Predictions of a model fitted to DFT (not simulated directly):

When the (021) ceria surface (space group Pbcn, orthorhombic) is calculated with ML-DFT (r2SCAN), the mean in-plane tensile surface stress is 1.3 N/m.

When CaGa₄O₇ (space group Pmn2₁, orthorhombic) is calculated with ML-DFT (r2SCAN), the vibrational Helmholtz energy A_vib at 600 K is -54 meV/atom.

When Zr₂Ca₃Zn₂ (space group C2/m, monoclinic) is calculated with ML-DFT (r2SCAN), the density of states at the Fermi energy is 0.6 per eV per atom.

When TmAgGe (space group P-62m, hexagonal) is calculated with ML-DFT (r2SCAN), the Im ε_inter at ħω = 1.25 eV is 21.

We ran ML-r2SCAN shifted to the HSE06 gap on RbK₂AlO₃ (space group C2/m, monoclinic) and found that its long-wavelength birefringence is 0.021.

We ran ML-r2SCAN+rVV10 with HSE06 band edges on the AlP (110) [F-43m]/Sr₂HgN₂ (001) [I4/mmm] interface and found that its conduction-band offset (AlP minus Sr₂HgN₂) is -0.7 eV.

When the (001) surface of LaBiSeO5 (space group Pnma) (from the bulk band edges) is calculated with ML-DFT (r2SCAN), the CBM depth below vacuum is 2.0 eV.

We ran ML-DFT (r2SCAN) on Ba6Ni6Ag2Mo3 (space group Amm2) and found that its Im ε_inter at ħω = 1.5 eV is 20.

We ran ML-DFT (r2SCAN) on Mg₂Zr₂Ir₃ (space group Imm2, orthorhombic) and found that its ρ_calc is 11 g/cc.

When Sr2IrInN (space group P-1) is calculated with ML-DFT (r2SCAN), the Fermi-level DOS including spin-orbit effects is 0.49 per eV per atom.

When Mn₂Ge₉Au (space group P4/mmm, tetragonal) is calculated with ML-DFT (r2SCAN), the bulk modulus (K) is 76 GPa.

When Ba₅Sr₂Mg₃Ge₁₅O₄₀ (space group P-1, triclinic) (absolute temperature 300 K) is calculated with ML-DFT (r2SCAN), the four-phonon scattering as a percentage of all scattering of heat-carrying phonons is 11.

When FrSr₂Mg₂F₉ (space group R3m, rhombohedral) is calculated with ML-r2SCAN+U, the effective mass of conduction electrons within the a–b plane is 0.5 m_0.

When Fe on Si's site in SiS2 (space group I-42d) is calculated with ML-r2SCAN with HSE06 band edges (remark: further charges may be stable), the (0/−1) level's depth below the conduction band minimum is 3.2 eV.

When Sr₃In₄P₂ (space group C2/m, monoclinic) is calculated with ML-DFT (r2SCAN), the solar absorptance of an opaque sample is 57 %.

We ran ML-DFT (r2SCAN) on GaZn5 (space group P6/mmm) and found that its elastic modulus is 62 GPa.